Estimated by a model fitted to DFT

bixbyite In2O3, Na-on-In substitution paired with Ga on the In sublattice at nearest-neighbour distance; ML-predicted HSE06; binding energy with the Fermi level at mid-gap 0.13 eV
4H-SiC (P63mc), one Ge atom in place of a host C atom as a nearest neighbour of Se substituting for C; ML-HSE06; reaction energy gain for Ge_C(0) + Se_C(+2) → Ge_C–Se_C(+2) -0.08 eV
monoclinic HfO2, complex of the Cu interstitial and the H interstitial at nearest-neighbour separation; ML-HSE06; energy gain upon Cu_i(+1) + H_i(+1) → Cu_i–H_i(+2) 0.02 eV